To the reader: each result here is what a machine-learned model estimates the named functional would give, not a calculation or measurement. Some random noise has been added.

The predicted dopant segregation energy for a single Mo interstitial located at the Si(111)/PtGe (MnP type) boundary (remark: an idealized interface), using ML-estimated r2SCAN, is -1.9 eV.
Within the ML-estimated r2SCAN approximation, the relaxed work of adhesion for an overlayer of Ti(0001) on ZnF2(100) (rutile structure) with 2.7e14 F atoms per square centimetre at the buried interface (remark: not checked against measurements) takes the value 2.58 J/m2.
Here the defect-defect binding energy for the Al interstitial and an interstitial Na atom on neighbouring sites in BAs (remark: all defects neutral) is given by ML-estimated HSE06 as 1.1 eV.
The ML-estimated r2SCAN data give the interface segregation energy (referenced to the dopant inside the semiconductor, negative if the best interface site attracts it) for an interface between amorphous AlO1.29N0.14 and Si(001) containing interstitial H (remark: an idealized interface; a learned potential made the glass) as -0.9 eV.
Within the ML-estimated HSE06 approximation, the defect-pair binding energy (all species neutral, positive for attraction) for a complex of Na at a site normally held by Si and the Si vacancy at nearest-neighbour separation in SiGe, ordered as zinc blende (the real alloy is random) takes the value 2.45 eV.
For a single C interstitial at the plane of contact between Os and Si(001) (remark: an idealized interface), the segregation energy (best interface site versus semiconductor bulk, negative values favour pile-up) expected from ML-estimated r2SCAN is about -2.91 eV.
For the pair binding energy for Pt on a host lattice site and Au at an interstitial site on neighbouring sites in silicon (remark: all defects neutral), the ML-estimated HSE06 value is 1.6 eV.
The short answer is that the ML-estimated r2SCAN bulk-to-interface segregation energy for substitutional Mg on the Si site at the Si(001) face beneath a layer of PdGa (remark: an idealized interface) is -3.1 eV.
In this work, the work of separation (relaxed, with the impurity staying on whichever surface gives the lower energy) for the interface between Pd(111) and Si2N2O(110) (sinoite structure) containing B impurities at 7.9e14 cm⁻² (remark: not checked against measurements) at the ML-estimated r2SCAN level is 1.6 J/m².
Modelling a vacant Si site and Sc substituting for Ge on neighbouring sites in SiGe with ML-estimated HSE06, one finds that the pair dissociation energy (energy needed to split the neutral pair into isolated neutral defects) is about 3.1 eV.
For the interface segregation energy (lowest-energy interface site minus semiconductor bulk site) for one Ti atom in an interstitial position where TiSi meets SiGe(110) (remark: an idealized interface), the ML-estimated r2SCAN value is about -2.7 eV.
Checked the ML-estimated HSE06 total vacancy-dopant binding energy for a dopant-vacancy complex of composition Bi2V in silicon (remark: all defects neutral) and got 3.6 eV.
